{"formula": "BaSrZnN2", "sg": "I4mm", "xc": "ML-r2SCAN", "hole-polaron binding energy E_b [meV]": 97}
{"formula": "SrCa2Se3", "sg": "Immm", "xc": "ML-r2SCAN+rVV10 and r2SCAN", "hole-polaron binding energy E_b [meV]": 56}
{"formula": "GeSiP2", "sg": "R3m", "xc": "ML-r2SCAN", "hole-polaron binding energy E_b [meV]": 4.4}
{"formula": "Rb2LiNbS4", "sg": "P-1", "xc": "ML-r2SCAN+rVV10 and r2SCAN", "hole-polaron binding energy E_b [meV]": 113}
{"formula": "HoNbO4", "sg": "P2/c", "xc": "ML-r2SCAN", "hole-polaron binding energy E_b [meV]": 242}
{"formula": "SrAg2SnSeS3", "sg": "C2", "xc": "ML-r2SCAN+rVV10 and r2SCAN", "hole-polaron binding energy E_b [meV]": 29}
{"formula": "Si2Te3Se", "sg": "Cm", "xc": "ML-r2SCAN+rVV10 and r2SCAN", "hole-polaron binding energy E_b [meV]": 17.7}
{"formula": "KAsTeO5", "sg": "P-1", "xc": "ML-r2SCAN", "hole-polaron binding energy E_b [meV]": 294}
{"formula": "C14H13PS", "sg": "P2_1", "xc": "ML-r2SCAN+rVV10 and r2SCAN", "hole-polaron binding energy E_b [meV]": 61}
{"formula": "Sr2Sn3S8", "sg": "R-3m", "xc": "ML-r2SCAN+rVV10 and r2SCAN", "hole-polaron binding energy E_b [meV]": 79}
{"formula": "Zr3Co4Sb4", "sg": "I-42m", "xc": "ML-r2SCAN", "hole-polaron binding energy E_b [meV]": 13.0}
{"formula": "Fr3SmP2S8", "sg": "P21", "xc": "ML-r2SCAN+rVV10 and r2SCAN", "hole-polaron binding energy E_b [meV]": 90}